Rough figures, taken from calculations and perturbed at random

When the C–Mg complex (C(Si)–Mg(Si)) in 4H-carborundum is calculated with approximate HSE06 hybrid DFT, the binding energy of the complex for C(Si)⁰ + Mg(Si)²⁻ -> (C(Si)–Mg(Si))²⁻ (positive = bound) is -0.11 eV.

When Ga on Hf's site next to N on O's site in HfZrO4 in Pc (an ordered alloy) is calculated with approximate HSE06 hybrid DFT (remark: Ga_Hf–N_O(+6) may not be converged; Ga_Hf–N_O(+4) has rearranged away from the named sites), the trap level Et − Ev (6+/4+) is 0.84 eV.

We ran approximate HSE06 hybrid DFT on the F–La complex (F(O)–La(Hf)) in m-hafnium dioxide (remark: the host may rearrange around F_O–La_Hf(+2); the host may rearrange around La_Hf(+1)) and found that its binding energy of the complex for F(O)¹⁺ + La(Hf)¹⁺ -> (F(O)–La(Hf))²⁺ (positive = bound) is -0.27 eV.